Estimates for ideal, clean interfaces

## film of PrMg(110) on LaFeO₃(100)
ML-predicted r2SCAN+rVV10 results
remark: this method failed a lab check: work of separation
separation work: 2.47 J/m2

## film of Ni₃P(110) on VP(10-10)
ML-predicted r2SCAN+rVV10 results
separation work: 2.51 J/m2

## CoSi(001) covered by Ce(111)
ML-predicted r2SCAN+rVV10 results
remark: this method has passed no lab check, and failed one on pairs that react
ideal work of separation (W_sep): 3.35 J/m2

## film of CaNb₂O₆(010) on KI(100)
ML-predicted r2SCAN+rVV10 results
separation work: 0.44 J/m2

## film of PtSi(011) on Ta₂C(0001)
ML-predicted r2SCAN+rVV10 results
separation work: 3.94 J/m2

## Fm-3m NiSi2(110) on F-43m ScAuSn(110)
ML-predicted r2SCAN+rVV10 results
remark: this method failed a lab check: work of separation
separation work: 2.11 J/m2

## Cmce CoGe2(111) on P63/mmc MnSb(10-10)
ML-predicted r2SCAN+rVV10 results
separation work: 1.71 J/m2

## Pm-3m Na3OCl(110) on P21/c As2Se3(010)
ML-predicted r2SCAN+rVV10 results
separation work: 0.55 J/m2

## Cmcm Ta3N5(001) on F-43m CuCl(110)
ML-predicted r2SCAN+rVV10 results
separation work: 1.29 J/m2

## film of PbTe(100) on La₂SiO₅(100)
ML-predicted r2SCAN+rVV10 results
separation work: 0.63 J/m2

## film of hexagonal La(0001) on Mo₃B₂(110)
ML-predicted r2SCAN+rVV10 results
separation work: 3.39 J/m2

## film of Ta(110) on Cs(100)
ML-predicted r2SCAN+rVV10 results
separation work: 0.87 J/m2

## TiC(110) covered by Mo(110)
ML-predicted r2SCAN+rVV10 results
remark: this method has passed no lab check, and failed one on pairs that react
ideal work of separation (W_sep): 5.23 J/m2

## film of monoclinic HfZrO₄(001) [ferroelectric hafnia (100)] on Rb₂TeCl₆(100)
ML-predicted r2SCAN+rVV10 results
separation work: 0.36 J/m2

## film of Co₂MnSi(110) on Be(0001)
ML-predicted r2SCAN+rVV10 results
separation work: 3.82 J/m2

## LaScO₃(100) covered by La(111)
ML-predicted r2SCAN+rVV10 results
remark: this method failed a lab check: a work of adhesion's change between two substrates
ideal work of separation (W_sep): 1.56 J/m2

## P63/mmc InSe(0001) on Fd-3m Ge(110)
ML-predicted r2SCAN+rVV10 results
separation work: 0.23 J/m2

## film of Cu₃Sn(001) on PdGe(101)
ML-predicted r2SCAN+rVV10 results
separation work: 1.88 J/m2

## film of TaSi₂(0001) on Ni₃Si(100)
ML-predicted r2SCAN+rVV10 results
separation work: 5.58 J/m2

## film of AuSn(10-10) on CdSiAs₂(110)
ML-predicted r2SCAN+rVV10 results
remark: this method failed a lab check: work of separation
separation work: 1.25 J/m2

## film of Pt₂Si(112) on Cu(110)
ML-predicted r2SCAN+rVV10 results
separation work: 2.93 J/m2

## film of monoclinic MoO₂(10-1) on CaNb₂O₄(010)
ML-predicted r2SCAN+rVV10 results
remark: this method failed a lab check: work of separation
separation work: 1.86 J/m2

## film of Tc(0001) on CaMoO₄(101)
ML-predicted r2SCAN+rVV10 results
remark: this method failed a lab check: work of separation
separation work: 0.96 J/m2

## film of Fe(110) on β-W(110)
ML-predicted r2SCAN+rVV10 results
separation work: 5.01 J/m2

## film of YIr₂(100) on LiBr(110)
ML-predicted r2SCAN+rVV10 results
remark: this method failed a lab check: work of separation
separation work: 0.75 J/m2

## film of Ti₂O₃(0001) on Ca₂ZnN₂(001)
ML-predicted r2SCAN+rVV10 results
remark: this method failed a lab check: work of separation
separation work: 2.19 J/m2

## film of NbIr(100) on Sc₂Si₂O₇(110)
ML-predicted r2SCAN+rVV10 results
remark: this method failed a lab check: work of separation
separation work: 1.59 J/m2

## film of PtGe(101) on TlInTe₂(110)
ML-predicted r2SCAN+rVV10 results
remark: this method failed a lab check: work of separation
separation work: 1.12 J/m2

## tetragonal zirconia-structured ZrO₂(001) covered by Os(0001)
ML-predicted r2SCAN+rVV10 results
remark: this method failed a lab check: a work of adhesion's change between two substrates
ideal work of separation (W_sep): 1.59 J/m2

## Fm-3m NdS(100) on F-43m AlP(100)
ML-predicted r2SCAN+rVV10 results
remark: this method failed a lab check: work of separation
separation work: 1.53 J/m2

## Pnna GeAsSe(001) on R-3m KPrO2(10-14)
ML-predicted r2SCAN+rVV10 results
separation work: 0.43 J/m2

## film of YAg(100) on KLaO₂(10-14)
ML-predicted r2SCAN+rVV10 results
remark: this method failed a lab check: work of separation
separation work: 1.47 J/m2